Estimated by a model fitted to DFT

According to ML-estimated r2SCAN+rVV10, the cubic HfO2 (111)/tetragonal Li2CN2 (101) interface has a W_sep of 0.77 J/m².

At the ML-estimated r2SCAN+rVV10 level, the cubic AgBr (100)/cubic LiH (100) interface shows a W_sep of 0.4 J/m².

At the ML-estimated r2SCAN+rVV10 level, the hexagonal Ti2AlC (0001)/orthorhombic ZrTe5 (010) interface shows a W_sep of 2.33 J/m².

According to ML-estimated r2SCAN+rVV10, Fm-3m NbN(100) on Pnma BaBr2(100) (remark: this method failed a lab check: work of separation) has a W_sep of 0.48 J/m².

At the ML-estimated r2SCAN+rVV10 level, Im-3m Li(110) on R-3m KTbS2(10-14) (remark: this method failed a lab check: work of separation) shows a W_sep of 1 J/m².

According to ML-estimated r2SCAN+rVV10, the cubic KNiF3 (100)/cubic Mg2Sn (111) interface has a W_sep of 0.95 J/m².

At the ML-estimated r2SCAN+rVV10 level, the cubic K2S (110)/orthorhombic Ca3SiO (001) interface shows a W_sep of 0.66 J/m².

According to ML-estimated r2SCAN+rVV10, the cubic YH2 (111)/trigonal GaAsO4 (0001) interface (remark: this method failed a lab check: work of separation) has a W_sep of 2.14 J/m².

According to ML-estimated r2SCAN+rVV10, the hexagonal PbI2 (0001)/tetragonal BaWO4 (001) interface has a W_sep of 0.26 J/m².

At the ML-estimated r2SCAN+rVV10 level, Cmcm Pd3Te2(010) on I-42m Ag2ZnSnS4(001) (remark: this method failed a lab check: work of separation) shows a W_sep of 0.95 J/m².

According to ML-estimated r2SCAN+rVV10, P21212 Pd7Se4(110) on Pmmn CuTe(001) has a W_sep of 0.88 J/m².

At the ML-estimated r2SCAN+rVV10 level, Fd-3m YNi2(100) on Pm-3m VRh3(100) shows a W_sep of 4 J/m².